the cubic InAs(110)/cubic PrN(100) heterointerface was studied in ML-r2SCAN+rVV10 with HSE06 band edges (remark: 4f levels left out), where its VBO (InAs relative to PrN) equals 0.18 eV.
Within ML-r2SCAN+rVV10, an orthorhombic NiGe(001)/orthorhombic InVO₄(011) junction (remark: this method failed a lab check) is found to have an ideal work of separation of 1.19 J/m^2.
crystalline WZr on amorphous HfSiO4 with 7 O/nm² between them was studied in ML-r2SCAN meta-GGA (remark: a learned potential made the glass; this method failed a lab check), where its effective work function of the metal on the dielectric equals 3.95 eV.
71GeO₂–29Nb₂O₅ glass (mol%) was studied in ML-r2SCAN meta-GGA (remark: a learned potential made the glass), where its static relative permittivity equals 10.6.
Within ML-r2SCAN+rVV10, the La₄AsN₃ (010) surface (space group No. 65) is found to have a surface energy of 0.77 J/m^2.
Within ML-HSE06 + SOC, a Ga₀.₈₇₅In₀.₁₂₅N/Zn₀.₈₁₂₅Cd₀.₁₈₇₅O heterostructure, pseudomorphic on GaN(0001) (remark: this method failed a lab check) is found to have a CBO (Cd₀.₁₈₇₅Zn₀.₈₁₂₅O relative to In₀.₁₂₅Ga₀.₈₇₅N) of -0.46 eV.
Within ML-HSE06 hybrid DFT, the (10-14) surface of CsNdTe2 (space group R-3m) (from the bulk band edges) (remark: 4f levels left out) is found to have an ionization potential of 4.65 eV.
crystalline TiY on amorphous ZrO2 with 7 O/nm² between them was studied in ML-r2SCAN meta-GGA (remark: a learned potential made the glass; this method failed a lab check), where its effective work function of the metal on the dielectric equals 3.45 eV.
amorphous B61Si23Ti13Co3 oxide was studied in ML-r2SCAN with HSE06's shift (remark: a learned potential made the glass; this method failed a lab check), where its estimated optical band gap (Tauc) equals 4.94 eV.
Within ML-HSE06 + SOC, an In₀.₆₈₇₅Al₀.₁₂₅Ga₀.₁₈₇₅As/GaSb₀.₆₈₇₅As₀.₃₁₂₅ heterostructure, pseudomorphic on Al₀.₉₃₇₅Ga₀.₀₆₂₅Sb(001) (remark: this method failed a lab check) is found to have a CBO (GaAs₀.₃₁₂₅Sb₀.₆₈₇₅ relative to In₀.₆₈₇₅Al₀.₁₂₅Ga₀.₁₈₇₅As) of 0.35 eV.
palladium(II) sulfide (space group No. 166) was studied in ML-r2SCAN+rVV10, where its bulk modulus equals 76 GPa.
The point defect Li_Mg in Mg₃AlP₃ (space group No. 62) (in the growth limit that most favours this defect) was studied in ML-r2SCAN with HSE06 band edges (remark: further charges may be stable), where its defect formation energy with EF halfway between the VBM and CBM equals 0.32 eV.
Bi/Se site exchange in Bi₂O₂(SeO₃) (space group No. 39) (charge: 0) was studied in ML-r2SCAN+rVV10, where its site-exchange energy for two neighboring atoms equals 1.54 eV.
an AlP₀.₁₂₅As₀.₈₇₅/AlP heterostructure, pseudomorphic on GaAs(110) was studied in ML-HSE06 + SOC (remark: this method failed a lab check), where its CBO (AlP relative to AlAs₀.₈₇₅P₀.₁₂₅) equals -0.27 eV.
GaN(101̄0) with a Re overlayer was studied in ML-r2SCAN with HSE06 band edges (remark: this method failed a lab check), where its Ec − EF at the interface equals 1.01 eV.
Within ML-r2SCAN meta-GGA, Zr₃TaAl₆Si₄Ni₂ (space group No. 63) is found to have an average linear thermal expansion coefficient at 300 K of 9.1 ppm/K.
Within an ML model of a dielectric-dependent hybrid + SOC, a β-In₀.₅Al₀.₅GaO₃/β-Al₁.₅In₀.₂₅Ga₀.₂₅O₃ heterostructure, pseudomorphic on β-In₀.₂₅Ga₁.₇₅O₃(010) (remark: this method failed a lab check) is found to have a VBO (β-Al₀.₅In₀.₅GaO₃ relative to β-Al₁.₅In₀.₂₅Ga₀.₂₅O₃) of 0.37 eV.
The (10-3) surface of Ga2Cd7O10 (space group C2) was studied in ML-r2SCAN+rVV10, where its surface energy equals 1.14 J/m^2.
ZnO(0001̄) with a ScAg overlayer was studied in ML-r2SCAN with HSE06 band edges (remark: this method failed a lab check), where its Ec − EF at the interface equals -0.10 eV.
Within ML-r2SCAN meta-GGA, the Rb₆HfB₂Se₂O₁₄ (010) surface (space group No. 62) is found to have an ionization potential of 4.54 eV.
Ge₆S₇₁Te₂₃ glass was studied in ML-r2SCAN with HSE06's shift (remark: a learned potential made the glass; this method failed a lab check), where its estimated optical band gap (Tauc) equals 1.26 eV.
Within ML-r2SCAN meta-GGA, Hf₆Zr₅Pb₅O₃₀ (space group No. 21) is found to have an ion-clamped dielectric constant of 5.38.
Pr2AlS (space group Cmcm) was studied in ML-HSE06 hybrid DFT (remark: 4f levels left out), where its estimated energy band gap equals 0.00 eV.
LaIn₂Ga₂P₅O₁₈ (space group No. 15) was studied in ML-r2SCAN meta-GGA, where its formation enthalpy equals -2.40 eV atom⁻¹.